Properties predicted by machine learning for materials that may not exist

Task: estimate the ML-r²SCAN+rVV10 result for a-Ge₀.₅₂Te₀.₄₈ (remark: a learned potential made the glass).
Answer: gravimetric density 5.5 g cm⁻³

Task: estimate the ML-HSE06 hybrid DFT result for Ca4HfTi3O12 in P21/c.
Answer: predicted bandgap 4.2 eV

Task: estimate the ML-r²SCAN+rVV10 result for amorphous Si37Al36Ti16B11 oxide (remark: a learned potential made the glass).
Answer: Young modulus 82 GPa

Q: What does ML-HSE06 + spin-orbit coupling give for the junction between GaAs₀.₅₆₂₅Sb₀.₄₃₇₅ and Zn₀.₆₂₅Cd₀.₃₇₅S₀.₃₇₅Se₀.₆₂₅, strained to AlAs₀.₅P₀.₅ (001) (remark: this method failed a lab check)?
A: The valence band offset Ev(GaAs₀.₅₆₂₅Sb₀.₄₃₇₅) − Ev(Zn₀.₆₂₅Cd₀.₃₇₅S₀.₃₇₅Se₀.₆₂₅) is 1.6 eV.

Task: estimate the ML model of a learned potential result for amorphous Si56Mg20La14Al10 oxide.
Answer: specific mass 3.1 g cm⁻³

Q: What does ML-r2SCAN meta-GGA give for a (11-1)-oriented surface of PaPrBa₂O₆ in #15?
A: The surface energy per unit area is 0.9 J m-2.

Task: estimate the ML-r2SCAN meta-GGA result for crystalline ZrAlN2 on amorphous HfO2 (remark: a learned potential made the glass; this method failed a lab check).
Answer: eWF 3.4 eV

Task: estimate the ML-r2SCAN meta-GGA result for neutral V(Th) in Th₃₅N₃₆ in #123 (Th-rich).
Answer: ΔEf 1.3 eV

Q: What does ML-HSE06 hybrid DFT give for ZnTl₂SiSe₄ in #121?
A: The ΔEf is -0.6 eV/atom.

Task: estimate the ML-r²SCAN+rVV10 result for R-3m GaGeTe(0001) on Fm-3m MgO(100) (remark: this method failed a lab check).
Answer: W_sep 0.3 J m-2

Q: What does ML-r²SCAN+rVV10 with HSE06 band edges give for rhombohedral GaF₃(10-14) covered by cubic Au(110) (remark: this method failed a lab check)?
A: The n-type Schottky barrier is 1.7 eV.

Task: estimate the ML-r²SCAN with HSE06 band edges result for Ni5Ga3 on H-terminated diamond(111) (remark: this method failed a lab check).
Answer: n-type Schottky barrier 4.8 eV

Task: estimate the ML-r2SCAN meta-GGA result for Z phase (NbCrN) (remark: without LO-TO splitting).
Answer: highest optical phonon frequency at Γ 614 cm-1

Task: estimate the ML-HSE06 hybrid DFT result for CuY₄Sr₄In₁₁S₄N₁₆ in #1.
Answer: predicted bandgap 1.0 eV

Q: What does ML-r2SCAN meta-GGA give for ScCo6Si4 in P-31m?
A: The ΔEf is -0.5 eV/atom.

Q: What does ML-r²SCAN+rVV10 give for CH₆O₈As₂Pu in #14?
A: The effective mass of a hole (m*h) is 13 m_0.